Rough figures, taken from calculations and perturbed at random.

Approximate HSE06 metastable transition level ε(-5/-6) measured down from the CBM for a nearest-neighbor Oᵢ–C_{Al} pair in sapphire (aluminium oxide) (remark: some electrons of C_Al–O_i(-5) may be the host's own; C_Al–O_i(-5) may not be converged): -0.2 eV.
If you need the metastable donor ionization energy (+1/0) for Cl on Se's site next to Cl on Se's site in zinc-blende ZnSe (F-43m) (remark: the host may rearrange around Cl_Se–Cl_Se(0)), approximate HSE06 gives about 1.08 eV.
The approximate HSE06 functional places the metastable donor ionization energy (+1/0) for a nearest-neighbor Hᵢ–Mg_{Ti} pair in anatase (titania) (remark: the host may rearrange around Mg_Ti–H_i(+1)) at about 2.54 eV.
For a system consisting of a nearest-neighbor V_{La}–Sr_{La} pair in rhombohedral lanthanum aluminum oxide (R3̄c) (remark: Sr_La–v_La(-2) has rearranged away from the named sites; the host may rearrange around Sr_La–v_La(-2)), the approximate HSE06 metastable transition level ε(-1/-2) measured down from the CBM is about 4.61 eV.
Here the metastable transition level ε(0/-1) measured down from the CBM for Hf on La's site in hexagonal La2O3 (P-3m1) (remark: a level of Hf_La(0) may be missing) is given by approximate HSE06 as 0.36 eV.
Next is a nearest-neighbor Oᵢ–C_{Al} pair in alpha-aluminium oxide (R3̄c), where approximate HSE06 puts the metastable transition level ε(0/-1) measured down from the CBM at about 5.29 eV.
